crystal	symmetry	method	hole polaron effective mass [m0]
Ga7InP8	P1	ML-DFT (r2SCAN)	0.49
Al2MgSrGe2N6	P1	ML-DFT (r2SCAN)	3.30
CrMgN2	P63/mmc	ML-DFT (r2SCAN)	0.77
Y4N2Te2Se	C2/m	ML-r²SCAN+rVV10 and r²SCAN	0.52
NbGdRa2O6	Fm-3m	ML-DFT (r2SCAN)	4.9
Ba3Sc2TeMoO12	P21/c	ML-DFT (r2SCAN)	9.0
Ba7Si4Te	P4/mnc	ML-DFT (r2SCAN)	1.24
Mg5Sb3	Cm	ML-r²SCAN+rVV10 and r²SCAN	0.58
Al2Se2S	C2/m	ML-r²SCAN+rVV10 and r²SCAN	1.43
GeAs2S	Pmn21	ML-r²SCAN+rVV10 and r²SCAN	0.42
GaAl2LiCs2S3O3	F222	ML-DFT (r2SCAN)	7.0
Mg3Ca3Sr3SiSbP6	P21/c	ML-r²SCAN+rVV10 and r²SCAN	0.93
BiGeBSe4	P21	ML-r²SCAN+rVV10 and r²SCAN	1.14
CuRb2P	Cmcm	ML-DFT (r2SCAN)	3.22
Hg4Ag6Ga3TeC3S15	Cmc21	ML-DFT (r2SCAN)	1.85
AuLiS	Cmcm	ML-r²SCAN+rVV10 and r²SCAN	0.64
Nd2KHO3	C2	ML-DFT (r2SCAN)	8.5
RhAsSe	P213	ML-DFT (r2SCAN)	0.365
TmHS	P-6m2	ML-DFT (r2SCAN)	0.290
MgSr2P2	Cmc21	ML-DFT (r2SCAN)	0.99
VTl3Sb4O16	I-4m2	ML-DFT (r2SCAN)	8.3
Sr4SbNTe	Cmcm	ML-r²SCAN+rVV10 and r²SCAN	0.65
Rb8SnP4	Fd-3m	ML-r²SCAN+rVV10 and r²SCAN	4.8
MnFr3H5	I4/mcm	ML-DFT (r2SCAN)	1.75